Estimates for ideal, clean interfaces

## cubic RhSi(110) on a cubic Rb2O(110) substrate
surrogate r2SCAN+rVV10 results
remark: this method failed a lab check: work of separation
interfacial work of separation: 2.03 J/m^2

## cubic Ba3SnO(100) on a cubic C(100) substrate
surrogate r2SCAN+rVV10 results
remark: this method failed a lab check: work of separation
interfacial work of separation: 2.64 J/m^2

## Pnma PtSi(101) on P-3m1 SrMg2Sb2(10-11)
surrogate r2SCAN+rVV10 results
remark: this method failed a lab check: work of separation
interfacial work of separation: 1.23 J/m^2

## tetragonal FePt(100) on a monoclinic Sc2Si2O7(110) substrate
surrogate r2SCAN+rVV10 results
remark: this method failed a lab check: work of separation
interfacial work of separation: 1.02 J/m^2

## C15 ZrW2(110) on a cubic Si(110) substrate
surrogate r2SCAN+rVV10 results
remark: this method failed a lab check: work of separation
interfacial work of separation: 4.73 J/m^2

## AlB2-type YSi2(11-20) on a trigonal AgScSe2(0001) substrate
surrogate r2SCAN+rVV10 results
remark: this method failed a lab check: work of separation
interfacial work of separation: 1.5 J/m^2

## fcc Au(111) on a tetragonal CsAgO(110) substrate
surrogate r2SCAN+rVV10 results
remark: this method failed a lab check: work of separation
interfacial work of separation: 0.65 J/m^2

## orthorhombic CoB(110) on a tetragonal ThOS(001) substrate
surrogate r2SCAN+rVV10 results
remark: this method failed a lab check: work of separation
interfacial work of separation: 1.49 J/m^2

## hexagonal CuScO2(11-20) on a cubic ZnS(110) substrate
surrogate r2SCAN+rVV10 results
interfacial work of separation: 0.9 J/m^2

## CuAu(101)/MgTiO3(0001) interface
surrogate r2SCAN+rVV10 results
remark: this method failed a lab check: a work of adhesion's change between two substrates
interfacial work of separation: 0.81 J/m^2

## orthorhombic Pt2Ge3(100) on a cubic LaH2(111) substrate
surrogate r2SCAN+rVV10 results
interfacial work of separation: 2.37 J/m^2

## hexagonal Ru2B3(10-12) on a cubic SrHg(100) substrate
surrogate r2SCAN+rVV10 results
interfacial work of separation: 2.56 J/m^2

## trigonal Sc2C(0001) on a cubic SrPd2(100) substrate
surrogate r2SCAN+rVV10 results
interfacial work of separation: 2.81 J/m^2

## rhombohedral Ca2Pt3O8(0001) on a tetragonal Cu2CdSiTe4(103) substrate
surrogate r2SCAN+rVV10 results
interfacial work of separation: 0.53 J/m^2

## bcc K(100) on a fcc Pt(100) substrate
surrogate r2SCAN+rVV10 results
interfacial work of separation: 1.99 J/m^2

## orthorhombic TiGe2(010) on a bcc Mo(110) substrate
surrogate r2SCAN+rVV10 results
interfacial work of separation: 3.77 J/m^2